Values estimated by a neural network (not first-principles results)

Crystal & Space group & System & Method & Remark & Result \\
\hline
CsAcTiS4 & P21/m & - & ML-r2SCAN+rVV10 shifted to the HSE06 gap & - & birefringence at 589 nm 0.13 \\
NbAcO$_4$ & P2$_1$/c, No. 14 & temperature: 300 K & ML-DFT-r2SCAN & - & median heat-carrier MFP 8 nm \\
ZnPTe & P2$_1$3, No. 198 & - & ML-DFT-HSE06 & - & predicted E$_g$^dir (with SOC) 1.4 eV \\
VHf$_2$S$_4$ & C2/m, No. 12 & - & ML-DFT-r2SCAN & - & min. plasma freq. 1.5 eV \\
Y$_6$SnO$_2$Bi$_3$ & C2/m, No. 12 & - & ML-DFT-r2SCAN & probably metallic, and in good metals electrons carry most of the heat & minimum lattice thermal conductivity 0.56 W/m·K \\
Tm2GeTe4 & P2 & - & ML-r2SCAN + SOC & - & spin splitting Δ$_{CB}$ 10 meV \\
Lu2PdSi3 & P63/mmc & - & ML-DFT-r2SCAN & - & product of resistivity and electron mean free path along the least favourable axis 29 ×10⁻¹⁶ Ω m² \\
Rb$_2$Ge$_3$Cl$_8$ & C2/m, No. 12 & - & ML-r2SCAN+rVV10 & - & predicted minimum vertical gap between the valence and conduction bands 3.5 eV \\
Ba$_2$SrAl$_2$O$_6$(11$\bar{2}$) surface & C2/m, No. 12 & - & ML-DFT-r2SCAN & - & isotropic surface stress f (tensile positive) 0.4 N/m \\
glassy TiO$_2$-Al$_2$O$_3$ (molar ratio 73.4:26.6) & - & - & ML-r2SCAN with HSE06's shift & a learned potential made the glass; this method failed a lab check & refractive index at 633 nm 2.14 \\
EuBr2 & P21/c & - & ML-r2SCAN+rVV10 & - & widest phononic band gap 0 1/cm \\
Ru$_{15}$Ga$_{14}$Zn$_{10}$Er$_2$ & Cmmm, No. 65 & - & ML-DFT-r2SCAN & - & imaginary part of the interband dielectric function at 0.75 eV 40 \\
RhYCd$_3$O$_6$ & R$\bar{3}$c, No. 167 & temperature: 300 K & ML-DFT-r2SCAN & - & polycrystalline lattice thermal conductivity (100 nm grain size) 3.5 W/m·K \\
TmAs & Fm$\bar{3}$m, No. 225 & - & ML-r2SCAN+rVV10 & - & CIELAB lightness L* 67 \\
Sr2CuBi2O4F3 & P21/m & - & ML-DD-r2SCANH & - & E$_g$^dir − E$_g$ (DD-r2SCANH) 0.21 eV \\
BaPuBr4 & C2/c & - & ML-r2SCAN+rVV10 shifted to the HSE06 gap & - & theoretical maximum power conversion efficiency of a 0.5 μm thick solar cell from direct absorption 20 % \\
IrSe$_2$F & P3m1, No. 156 & - & ML-r2SCAN + SOC & - & valence-band spin splitting Δ$_v$ 93.6 meV \\
WMo$_3$Sr$_3$BaO$_{16}$ & R3c, No. 161 & temperature: 300 K & ML-DFT-r2SCAN & - & lattice thermal diffusivity (D$_{lat}$) 0.5 mm²/s \\
CuCo$_3$ & Pm$\bar{3}$m, No. 221 & - & ML-DFT-r2SCAN & - & absorption cross section per particle volume (C$_{abs}$/V) for a small sphere immersed in water, 700 to 1350 nm 3.3 μm²/μm³ \\
NaP4N7 & Pnma & - & ML-r2SCAN shifted to the HSE06 gap & - & theoretical maximum power conversion efficiency of a 0.5 μm thick solar cell from direct absorption 0 % \\
Cs2CdMg5O7 & Pmn21 & Li on Mg's site & ML-r2SCAN+rVV10, against HSE06's band edges & - & trap depth of the deepest defect level, relative to the nearest band edge 1.5 eV \\
MoLi$_6$N$_4$ & P4$_2$/nmc, No. 137 & - & ML-DFT-r2SCAN & - & DOS effective mass m$_d$* of the conduction band 3 m_e \\
FeW$_2$Si$_3$ & P6$_3$/mcm, No. 193 & - & ML-DFT-r2SCAN & - & highest magnetic moment on any atom 1.3 μ_B \\
MoTiRb$_2$O$_6$ & R3, No. 146 & - & ML-DFT-r2SCAN & - & E$_g$ (r2SCAN, no SOC) 3.3 eV \\